Surrogate-model predictions

ML-estimated HSE06 gives the nearest-neighbour pair of C on the Si sublattice and Mg on the Si sublattice in Si2N2O (Cmc21) a binding energy (positive if they attract) (C_Si(0) + Mg_Si(+1) → C_Si–Mg_Si(+1)) of 1.35 eV. ML-HSE06 predicts that a complex of F substituting for O and the Li_Sn substitutional defect at nearest-neighbour separation in litharge-type SnO has a pair binding energy for a Fermi level at mid-gap of 0.51 eV. ML-estimated HSE06 predicts that substitutional Cl on the C site and Sc on the C sublattice side by side in 3C-SiC has an equilibrium binding energy at mid-gap of 1.21 eV. ML-HSE06 gives a complex of K in place of one Si atom and substitutional P on the Si sublattice in α-quartz SiO2 a binding energy (positive if they attract) (K_Si(-1) + P_Si(+1) → K_Si–P_Si(0)) of 2.09 eV. ML-HSE06 gives Ta on In's site next to interstitial Cr in crystalline InGaZnO4, with Ga and Zn ordered in rows a stabilization energy of the pair in Ta_In(+2) + Cr_i(+3) → Ta_In–Cr_i(+5) of -1.54 eV. ML-estimated HSE06 gives the 1NN complex of an extra Si atom between lattice sites with a single Co interstitial in Si-I a charge-conserving binding energy for Co_i(0) + Si_i(0) → Co_i–Si_i(0) of 1.56 eV. ML-estimated HSE06 predicts that a nearest-neighbor pair of a Se vacancy and B replacing a W atom in 2H-WSe2 has a binding energy (Fermi level at the valence band's top) of 1.14 eV. estimated HSE06 gives a nearest-neighbor pair of a N interstitial and Se on the Te site in zinc-blende ZnTe a neutral complex dissociation energy of 0.27 eV. surrogate HSE06 predicts that Ba replacing a Hf atom next to a vacancy on the Hf site in m-HfO2 has a binding energy of the neutral pair of 2.66 eV. estimated HSE06 predicts that Si occupying one Hf site in the first coordination shell of substitutional Mn on the Zr site in HfZrO4 (Pc) (an ordered alloy) has a binding energy of the -2 complex of 0.39 eV. surrogate HSE06 gives one S atom in place of a host O atom and a single Te atom replacing O on neighbouring sites in wurtzite ZnO an energy released by the reaction S_O(0) + Te_O(+1) → S_O–Te_O(+1) of 0.4 eV. ML-estimated HSE06 predicts that the nearest-neighbour pair of a single Hf atom replacing Cu and the S-on-O substitution in cuprite Cu2O has a binding energy for all-neutral constituents of 0.1 eV. estimated HSE06 gives phosphorus in place of one zinc atom beside chlorine in place of one sulfur atom in zinc-blende ZnS a binding energy (positive if they attract) (between neutral defects) of 2.32 eV. surrogate HSE06 predicts that a Be_Mo substitution beside substitutional Al on the Mo sublattice in bulk 2H-MoS2 has a binding energy (positive if they attract) (Al_Mo(-1) + Be_Mo(-1) → Al_Mo–Be_Mo(-2)) of 0.55 eV. estimated HSE06 predicts that O on Al's site next to interstitial Li in α-Al2O3 has a binding energy for O_Al(-4) + Li_i(-1) → O_Al–Li_i(-5) of 3.4 eV. ML-HSE06 predicts that the Fe interstitial paired with S on the O sublattice at nearest-neighbour distance in bixbyite In2O3 (Ia-3) has a binding energy of the complex formed via S_O(0) + Fe_i(+2) → S_O–Fe_i(+2) of 0.22 eV. ML-estimated HSE06 gives an extra, interstitial Be atom beside Sn at a Ga site in wurtzite GaN a binding energy when E_F lies at the conduction band's bottom of 0.06 eV. surrogate HSE06 predicts that Ge substituting for Ga next to Li at a site normally held by Ga in CuAu-type InGaAs2 (an ordered alloy) has a binding energy for all-neutral constituents of 0.96 eV. surrogate HSE06 gives the 1NN complex of Lu substituting for Si with Cu at an interstitial site in zinc-blende SiGe (an ordered alloy) a binding energy of the 0 complex of 0.68 eV. ML-predicted HSE06 gives a nearest-neighbor pair of W substituting for Zr and La substituting for Zr in monoclinic ZrO2 a reaction energy gain for La_Zr(0) + W_Zr(+2) → La_Zr–W_Zr(+2) of 0.37 eV. ML-predicted HSE06 gives a nearest-neighbor pair of an oxygen atom at an interstitial site and a vacancy on the gallium site in monoclinic Ga2O3 an energy released by the reaction v_Ga(-1) + O_i(+1) → v_Ga–O_i(0) of 2.28 eV. estimated HSE06 predicts that the P_N-O_i complex in β-Si3N4 has a complex binding energy, P_N(+2) + O_i(0) → P_N–O_i(+2) of 3.06 eV. ML-estimated HSE06 predicts that a nearest-neighbor pair of Ti substituting for Zr and a P_O substitution in zircon, ZrSiO4 has a neutral-state association energy of 0.72 eV. surrogate HSE06 gives K on Al's site next to Mg on La's site in rhombohedral LaAlO3 a binding energy (positive if they attract) (K_Al(+1) + Mg_La(-1) → K_Al–Mg_La(0)) of 1.66 eV.